Estimates from a network trained on simulations for known or invented materials

| Compound | Symmetry | Theory | Remark | Predicted electronic band gap [eV] |
|---|---|---|---|---|
| Ba<sub>3</sub>LaInS<sub>6</sub> | R-3c, No. 167 | ML-HSE | - | 3.3 |
| ordered SrZnGe<sub>0.5</sub>Si<sub>0.5</sub> | P-6m2, No. 187 | ML-HSE | - | 0.0 |
| NaPdCl<sub>3</sub> | P3<sub>2</sub>, No. 145 | ML-HSE | - | 2.9 |
| Li5In2Cl12 | P-1 | ML-HSE | - | 1.3 |
| Pb8Sr23CdO32 | P4/mmm | ML-PBE0 | - | 2.4 |
| Mg<sub>6</sub>Zn<sub>7</sub>GeTe<sub>7</sub>Se<sub>7</sub> | R3, No. 146 | ML-HSEsol | - | 2.1 |
| Y<sub>4</sub>H<sub>4</sub>Br<sub>3</sub>Cl<sub>3</sub>F<sub>2</sub> | P-3m1, No. 164 | ML-HSE | - | 4.4 |
| Sn3MoO6 | P21/c | ML-HSE | - | 1.2 |
| NaLi2TaO4 | C2/m | ML-HSE | - | 5.7 |
| Pb<sub>15</sub>MnS<sub>48</sub> | P1, No. 1 | ML-HSE | - | 0.8 |
| Sr<sub>4</sub>Sc<sub>2</sub>Hf<sub>2</sub>O<sub>11</sub> | I4/mmm, No. 139 | ML-HSE | - | 4.5 |
| Zn2AlAsTe2 | C2/m | ML-G0W0 with spin-orbit coupling | - | 2.2 |
| Pr<sub>12</sub>MnCdNi<sub>6</sub>Ir<sub>5</sub> | Im-3, No. 204 | ML-HSE | 4f levels left out | 0.0 |
| CeCdF<sub>6</sub> | R-3, No. 148 | ML-HSE | - | 4.9 |
| Sc<sub>4</sub>O<sub>4</sub>(OH)<sub>2</sub>S | R-3m, No. 166 | ML-G0W0 with spin-orbit coupling | - | 4.0 |
| K2SnS6O21 | P-3 | ML-HSE | - | 5.7 |
| Mg30PtCrO32 | Pmmm | ML-HSE | - | 2.5 |
| Mn<sub>2</sub>Sb<sub>3</sub>O<sub>10</sub> | P-1, No. 2 | ML-HSE | - | 1.7 |
| LiPSnO4 | P4322 | ML-HSE | - | 4.4 |
| Rb<sub>3</sub>Ac<sub>2</sub>TbSe<sub>6</sub> | P1, No. 1 | ML-HSE | 4f levels left out | 3.2 |
| BaDy<sub>2</sub>O<sub>4</sub> | Fd-3m, No. 227 | ML-HSE | 4f levels left out | 4.7 |
| Sc<sub>2</sub>SiPdSe<sub>6</sub> | C2/m, No. 12 | ML-HSE | - | 1.3 |
| Ba<sub>2</sub>AuTaO<sub>6</sub> | P2<sub>1</sub>/m, No. 11 | ML-HSE | - | 2.7 |
| ZnInSbSe | R3m | ML-HSE | - | 0.3 |
| Gd<sub>6</sub>Y<sub>12</sub>Lu<sub>4</sub>H<sub>6</sub>O<sub>29</sub> | Pnma, No. 62 | ML-HSE | - | 2.7 |
| MoIr<sub>5</sub>Au<sub>4</sub> | P4/mmm, No. 123 | ML-HSE | - | 0.0 |
| Ra<sub>2</sub>BiF<sub>8</sub> | C2/m, No. 12 | ML-HSE | - | 1.1 |
| Gd3Ga5O12 | Pmm2 | ML-HSE | - | 4.8 |
| Ba2Al3BiSb4 | R3m | ML-HSE06+D3 | - | 0.1 |
| KNiOs<sub>2</sub>O<sub>8</sub> | C2/m, No. 12 | ML-HSE | - | 0.1 |
| C<sub>10</sub>H<sub>7</sub>ClO | Pna2<sub>1</sub>, No. 33 | ML-HSE | - | 3.7 |
| Cs<sub>4</sub>(O<sub>2</sub>)<sub>6</sub>Cl | P31m, No. 157 | ML-HSE | - | 1.6 |